Predictions of a model fitted to DFT for real and hypothetical materials

[ML-r2SCAN meta-GGA] Sn₂Pd(013) slab (Immm, orthorhombic): surface energy = 0.6 J m-2